Rough figures, taken from calculations and perturbed at random.

When substitutional S on the O site next to substitutional As on the Si site in α-quartz SiO$_2$ is treated with approximate HSE06, the transition level ε(0/-) measured from the VBM is 3.9 eV.
Here the pair binding energy (positive means attraction) for neutral pair from neutral constituents for the Ga vacancy next to substitutional Si on the In site in CuAu-type In$_{0.5}$Ga$_{0.5}$As (an ordered alloy) (remark: Si_In–v_Ga(0) may not be converged; Si_In–v_Ga can rearrange into a lower defect; v_Ga can rearrange into a lower defect) is given by approximate HSE06 as about 1.27 eV.
In this work, the energy change on moving the impurity from bulk silicon to the interface for the Ge/Si(110) heterostructure with an interfacial Ge or Si atom replaced by Bi (0.8×10¹⁴ per cm²) at the approximate r²SCAN level is about -0.1 eV.
System: Nb dissolved in Cu at 500 K; functional: approximate r²SCAN; most negative segregation energy: about -0.7 eV.
Result for substitutional Mg on the Zn site next to substitutional F on the O site in InGaZnO$_4$ (P2/m, #10, an ordered alloy), approximate r²SCAN level, ΔE relative to the closest pair (lowest found, q = +1, d = 3.85 Å): -0.1 eV.
